A fitted model's guesses for known or invented materials (not calculations)

ML-r2SCAN+rVV10 with HSE06 band edges run on tetragonal Sr₄P₂O(101) on top of trigonal Ge₂As₂Te₅(0001) finished: hole barrier from Sr₄P₂O into Ge₂As₂Te₅ = -0.12 eV
ML-r2SCAN+rVV10 with HSE06 band edges run on Pmn21 Ag3AsS4(010) on I4/mmm Ba2HfS4(001) finished: hole barrier from Ag₃AsS₄ into Ba₂HfS₄ = 0.03 eV
ML-r2SCAN+rVV10 with HSE06 band edges run on Cmcm BaZnOS(110) on P-3m1 Ba5Ta4O15(0001) finished: hole barrier from BaZnOS into Ba₅Ta₄O₁₅ = 2.36 eV
ML-r2SCAN+rVV10 with HSE06 band edges run on R-3c GaF3(01-12) on C2/c BiVO4(010), fit 2 finished: hole barrier from GaF₃ into BiVO₄ = -3.16 eV
ML-r2SCAN+rVV10 with HSE06 band edges run on Fm-3m NaCl(100) on Pm-3m BaSnO3(110), fit 4 finished: hole barrier from NaCl into BaSnO₃ = -0.36 eV
ML-r2SCAN+rVV10 with HSE06 band edges run on R-3c InBO3(10-14) on P3121 B2O3(01-11) finished: hole barrier from InBO₃ into B₂O₃ = 0.32 eV
ML-r2SCAN+rVV10 with HSE06 band edges run on α-Li₃N(112̄0) on top of orthorhombic InGaN₂(100) [wurtzite (11-20)] finished: hole barrier from Li₃N into InGaN₂ = 0.28 eV
ML-r2SCAN+rVV10 with HSE06 band edges run on half-Heusler YNiSb(110) on top of hexagonal WSe₂(0001) finished: hole barrier from YNiSb into WSe₂ = 0.93 eV
ML-r2SCAN+rVV10 with HSE06 band edges run on cubic Xe(111) on top of tetragonal Pr₂O₂Te(103) (remark: 4f levels left out) finished: hole barrier from Xe into Pr₂O₂Te = -4.12 eV
ML-r2SCAN+rVV10 with HSE06 band edges run on cubic KMgF₃(110) on top of chalcopyrite CuAlTe₂(103) finished: hole barrier from KMgF₃ into CuAlTe₂ = -6.14 eV
ML-r2SCAN+rVV10 with HSE06 band edges run on cubic GaAs(110) on top of tetragonal CdZnTe₂(100) [zincblende (110)], fit 4 finished: hole barrier from GaAs into CdZnTe₂ = 0.29 eV
ML-r2SCAN+rVV10 with HSE06 band edges run on Ama2 Sr2GeSe4(010) on P3121 GeO2(10-10) finished: hole barrier from Sr₂GeSe₄ into GeO₂ = 2.70 eV